Estimated by a model fitted to DFT

At the estimated r2SCAN+rVV10 level, D88 Ti5Si3 (10-11) on top of orthorhombic Ag2O3 (110) (remark: this method failed a lab check: work of separation) shows a work per unit area to separate the interface into two free surfaces of 8.27 J m⁻². According to estimated r2SCAN+rVV10, tetragonal CoPt (001) on top of orthorhombic Bi2GeO5 (110) (remark: this method failed a lab check: work of separation) has a work per unit area to separate the interface into two free surfaces of 1.87 J m⁻². At the estimated r2SCAN+rVV10 level, AuCu3-type TmIn3 (110) on top of hexagonal Ta2AlC (0001) shows a work per unit area to separate the interface into two free surfaces of 3.16 J m⁻². At the estimated r2SCAN+rVV10 level, MoSi2-type TaNi2 (001) on top of cubic BaF2 (110) (remark: this method failed a lab check: work of separation) shows a work per unit area to separate the interface into two free surfaces of 0.71 J m⁻². At the estimated r2SCAN+rVV10 level, monoclinic Nb2Se (100) on top of α-W (110) shows a work per unit area to separate the interface into two free surfaces of 3.23 J m⁻². At the estimated r2SCAN+rVV10 level, Im-3m W(110) on I4/mmm TiAl3(001) shows a work per unit area to separate the interface into two free surfaces of 5.29 J m⁻². According to estimated r2SCAN+rVV10, P213 PtAl(110) on Fm-3m Pd(111) has a work per unit area to separate the interface into two free surfaces of 3.79 J m⁻². According to estimated r2SCAN+rVV10, tetragonal FeNi (001) on top of cubic NaCl (100) (remark: this method failed a lab check: work of separation) has a work per unit area to separate the interface into two free surfaces of 0.45 J m⁻².